Neural-network predictions for real and hypothetical materials (not calculations)

amorphous C0.6Nb0.4O1.6N0.4 on GaN
functional: ML-r²SCAN with hybrid band edges
remark: a learned potential made the glass; this method failed a lab check
electron barrier: 0.96 eV

BiInF8 (P-1)
functional: ML-HSE06+D3
predicted band gap: 4.33 eV

Rb2Ac2Ti3O10 (I4/mmm)
functional: ML-DFT-r2SCAN
predicted band gap: 2.43 eV

CaSi2 on O-terminated diamond(111)
functional: ML-r²SCAN with HSE06 band edges
remark: this method failed a lab check
electron barrier: 3.34 eV

Y3Zn9In4As3P10 (P6_3/mmc)
functional: ML-r²SCAN+rVV10
formation energy: -0.59 eV/atom

MoCo10C3 (Fm-3m)
functional: ML-DFT-r2SCAN
formation energy: 0.16 eV/atom

AlGaN2(0001)/ScNi interface
functional: ML-r²SCAN with HSE06 band edges
remark: this method failed a lab check
electron barrier: 1.06 eV

amorphous Ti53Si35La12 oxide
functional: ML-DFT-r2SCAN
remark: a learned potential made the glass
formation energy: -3.05 eV/atom

MgScHfTiO6 (R3)
functional: ML-evGW0
predicted band gap: 2.37 eV

FrCuThTe3 (Cmcm)
functional: ML-r²SCAN+rVV10
formation energy: -1.19 eV/atom

K2Cd(SeCCl)4·2H2O (C2/c)
functional: ML-r²SCAN+rVV10
hole mass: 4.3 m_e

InP0.9375As0.0625/InP0.8125As0.1875 interface on a (001) In0.75Al0.25As substrate
functional: ML-HSE06 + SOC
remark: this method failed a lab check
hole barrier from the first layer into the second: -0.03 eV

a-Zn-Ba-La-W-O (cation ratio Zn:Ba:La:W = 54:29:9:8)
functional: ML-DFT-r2SCAN
remark: a learned potential made the glass
static dielectric constant: 15.1

Bi2O3(010) grown on GaSb(110)
functional: ML-r²SCAN+rVV10
remark: this method failed a lab check
work of separation: 0.55 J/m²

amorphous germanium-arsenic-selenium-sulfur (15 at.% Ge, 34 at.% As, 33 at.% Se and 18 at.% S)
functional: ML-r²SCAN+D3
remark: a learned potential made the glass
predicted gap without tail states: 1.73 eV

Nb4CoP (R-3m)
functional: ML-DFT-HSE06
predicted band gap: 0.00 eV

tungsten-tin-germanium-antimony metallic glass (54 at.% W, 7 at.% Sn, 18 at.% Ge and 21 at.% Sb)
functional: ML-r²SCAN+rVV10
remark: a learned potential made the glass
formation energy: 0.39 eV/atom

Hg3VSe2F6 (C2/m)
functional: ML-r²SCAN+U+rVV10
predicted band gap: 1.44 eV

Ta4V8Cu2Sn3Ge4Se3 (I4/mmm)
functional: ML-DFT-r2SCAN
predicted band gap: 0.00 eV

Pt6Si5(001) grown on Bi2Te3(0001)
functional: ML-r²SCAN+rVV10
remark: this method failed a lab check
work of separation: 0.87 J/m²

AlReO4 (C2/m)
functional: ML-r²SCAN+U
bulk modulus: 267 GPa

NdCdAsO (P4/nmm)
functional: ML-DFT-r2SCAN
formation energy: -1.94 eV/atom

InSb/Ga0.1875Al0.8125As interface on a (001) In0.625Al0.375P substrate
functional: ML-HSE06 + SOC
remark: this method failed a lab check
hole barrier from the first layer into the second: 1.73 eV

TiWAs4 (Cm)
functional: ML-DFT-r2SCAN
formation energy: -0.42 eV/atom